Formula	Symmetry	Case	Functional	Remark	Result
NdRh2Bi2	P4/nmm	-	ML-DFT (r2SCAN)	-	bulk modulus 107 GPa
RbLiS	P4/nmm	-	ML-DFT (r2SCAN)	-	static dielectric constant 8.1
Pnma PtSi(100) on I-43d Th3P4(100)	-	-	ML-r²SCAN+rVV10 with HSE06 band edges	this method failed a lab check	electron barrier -0.09 eV
Au2InSe3	Cc	-	ML-r²SCAN+rVV10	-	formation energy -0.21 eV per atom
RbCaAsSe4	P21/m	-	ML-r²SCAN+rVV10	-	hole mass 1.04 m_e
(0001)-oriented Hf8Te7O surface	P63/mmc	-	ML-DFT (r2SCAN)	-	surface energy 0.83 J/m²
Hf5Pb2B8	P-3m1	-	ML-DFT (r2SCAN)	-	bulk modulus 127 GPa
Cr	Im-3m	dilute Te solute	ML-DFT (r2SCAN)	-	heat of solution from its element 2.24 eV
glassy (ZrO2)0.98(SrO)0.02	-	-	ML-DFT (r2SCAN)	a learned potential made the glass	static dielectric constant 24.0
C19H14BrNO5	P21	-	ML-DFT (r2SCAN)	-	static dielectric constant 4.08
Sr2MgWO6 (strontium magnesium tungstate)	P21/c	magnesium vacancy (Vac_Mg) diffusion, ion charge: 2, path: the easiest	ML-HSE06 on a learned potential's paths	-	migration barrier 3.50 eV
Ti5CrSc2	P-4m2	-	ML-DFT (r2SCAN)	-	bulk modulus 85 GPa
Fm-3m SrF2(110) on P2/c MgWO4(010)	-	-	ML-r²SCAN+rVV10 with HSE06 band edges	-	valence offset (film less substrate) -1.96 eV
Cs2Pt3S4	Fmmm	-	ML-r²SCAN and r²SCAN+rVV10	-	static dielectric constant 8.4
ScPd3Be	Pm-3m	-	ML-DFT (r2SCAN)	-	phonon-limited resistivity at 300 K 14.0 μΩ cm
AcInScAlO6	P21	-	ML-hybrid DFT (HSE06)	-	predicted band gap 5.47 eV